Estimates for ideal, clean interfaces

Q: What does estimated r²SCAN+rVV10 give for a MAX-phase V<sub>2</sub>GaC(0001)/hexagonal Si<sub>3</sub>N<sub>4</sub>(0001) stack (remark: this method failed a lab check: work of separation)?
A: The separation work is 4.35 J/m2.

Q: What does estimated r²SCAN+rVV10 give for a hexagonal Re(10-10)/orthorhombic Y<sub>3</sub>Ge<sub>5</sub>(010) stack?
A: The separation work is 3.31 J/m2.

Q: What does estimated r²SCAN+rVV10 give for P63/mmc GaS(0001) on P63mc AlN(0001)B?
A: The separation work is 0.68 J/m2.

Task: estimate the estimated r²SCAN+rVV10 result for a hexagonal TaSi<sub>2</sub>(0001)/tetragonal TiAl(110) stack.
Answer: separation work 4.06 J/m2

Task: estimate the estimated r²SCAN+rVV10 result for a tetragonal SrGa<sub>4</sub>(101)/orthorhombic ScAlO<sub>3</sub>(001) stack (remark: this method failed a lab check: work of separation).
Answer: separation work 0.88 J/m2

Task: estimate the estimated r²SCAN+rVV10 result for a tetragonal Ni<sub>3</sub>P(100)/tetragonal CaHCl(001) stack (remark: this method failed a lab check: work of separation).
Answer: separation work 0.49 J/m2

Task: estimate the estimated r²SCAN+rVV10 result for a cubic PbTe(100)/cubic HfPdSn(100) stack.
Answer: separation work 1.66 J/m2

Q: What does estimated r²SCAN+rVV10 give for a CsCl-type TlCl(110)/cubic AlP(100) stack?
A: The separation work is 0.89 J/m2.

Q: What does estimated r²SCAN+rVV10 give for a fcc Rh(111)/cubic CoSi(111) stack?
A: The separation work is 4.4 J/m2.

Q: What does estimated r²SCAN+rVV10 give for a tetragonal TiSb<sub>2</sub>(112)/tetragonal ZnF<sub>2</sub>(101) stack (remark: this method failed a lab check: work of separation)?
A: The separation work is 1.17 J/m2.

Task: estimate the estimated r²SCAN+rVV10 result for a Cr(110)/V-terminated 211 MAX-type V<sub>2</sub>AlC(0001) stack (remark: this method has passed no lab check, and failed one on pairs that react).
Answer: ideal work of separation (W<sub>sep</sub>) 5.16 J/m2

Q: What does estimated r²SCAN+rVV10 give for a Td-WTe<sub>2</sub>(001)/wurtzite CuI(10-10) stack (remark: this method failed a lab check: work of separation)?
A: The separation work is 0.2 J/m2.

Q: What does estimated r²SCAN+rVV10 give for a TiO<sub>2</sub>(112) [I4<sub>1</sub>/amd]/perovskite KMgH<sub>3</sub>(110) stack?
A: The separation work is 1.11 J/m2.

Q: What does estimated r²SCAN+rVV10 give for a fcc Al(100)/orthorhombic PtGe(101) stack?
A: The separation work is 2.61 J/m2.

Task: estimate the estimated r²SCAN+rVV10 result for P63/mmc VP(10-10) on P-6m2 WN(10-12).
Answer: separation work 3.59 J/m2

Task: estimate the estimated r²SCAN+rVV10 result for a RuAl(110)/Mo-terminated A15-type Mo<sub>3</sub>Si(001) stack (remark: this method has passed no lab check, and failed one on pairs that react).
Answer: ideal work of separation (W<sub>sep</sub>) 3.9 J/m2

Task: estimate the estimated r²SCAN+rVV10 result for a hexagonal Ti<sub>2</sub>AlC(0001)/hexagonal Ba<sub>4</sub>Ta<sub>2</sub>O<sub>9</sub>(10-10) stack (remark: this method failed a lab check: work of separation).
Answer: separation work 0.93 J/m2

Task: estimate the estimated r²SCAN+rVV10 result for P-6m2 WC(10-11) on I4/mmm Ba2PbO4(112) (remark: this method failed a lab check: work of separation).
Answer: separation work 3.23 J/m2

Task: estimate the estimated r²SCAN+rVV10 result for C2/m Sr2Ru3O10(10-1) on Fm-3m Ba2MgWO6(100) (remark: this method failed a lab check: work of separation).
Answer: separation work 1.5 J/m2

Q: What does estimated r²SCAN+rVV10 give for a fcc Pb(100)/hexagonal TiB<sub>2</sub>(10-12) stack?
A: The separation work is 2.04 J/m2.

Task: estimate the estimated r²SCAN+rVV10 result for an orthorhombic Pd<sub>3</sub>Te<sub>2</sub>(010)/orthorhombic Ir<sub>2</sub>Si(100) stack.
Answer: separation work 3.1 J/m2

Task: estimate the estimated r²SCAN+rVV10 result for a CrB-type NiB(111)/tetragonal Sr<sub>2</sub>TiO<sub>4</sub>(001) stack (remark: this method failed a lab check: work of separation).
Answer: separation work 1.51 J/m2

Q: What does estimated r²SCAN+rVV10 give for a rhombohedral CuRhO<sub>2</sub>(01-12)/orthorhombic Zn<sub>2</sub>SnO<sub>4</sub>(001) [spinel (100)] stack?
A: The separation work is 2.45 J/m2.

Q: What does estimated r²SCAN+rVV10 give for Fd-3m Ge(100) on Cmce LaOS(201)?
A: The separation work is 1.64 J/m2.

Task: estimate the estimated r²SCAN+rVV10 result for a rhombohedral Bi(01-12)/tetragonal CuAl<sub>2</sub>(101) stack.
Answer: separation work 1.29 J/m2

Q: What does estimated r²SCAN+rVV10 give for a trigonal CaMg<sub>2</sub>Sb<sub>2</sub>(0001)/orthorhombic InS(100) stack?
A: The separation work is 0.46 J/m2.

Q: What does estimated r²SCAN+rVV10 give for a CaFe2O4-type SrIn<sub>2</sub>O<sub>4</sub>(100)/orthorhombic YCuS<sub>2</sub>(100) stack?
A: The separation work is 1.24 J/m2.

Task: estimate the estimated r²SCAN+rVV10 result for a trigonal MgCl<sub>2</sub>(0001)/hexagonal K<sub>3</sub>Bi(10-10) stack.
Answer: separation work 0.17 J/m2

Task: estimate the estimated r²SCAN+rVV10 result for a rhombohedral LaCuO<sub>3</sub>(01-12)/cubic CsPbF<sub>3</sub>(100) stack (remark: this method failed a lab check: work of separation).
Answer: separation work 1.02 J/m2

Q: What does estimated r²SCAN+rVV10 give for a hexagonal Tc(0001)/cubic Mo<sub>3</sub>Si(111) stack?
A: The separation work is 5.41 J/m2.

Q: What does estimated r²SCAN+rVV10 give for an antifluorite Ir<sub>2</sub>P(100)/monoclinic CuAl(001) stack?
A: The separation work is 5.9 J/m2.

Task: estimate the estimated r²SCAN+rVV10 result for a rhombohedral NaHoS<sub>2</sub>(10-14)/tetragonal PrOCl(001) stack.
Answer: separation work 0.76 J/m2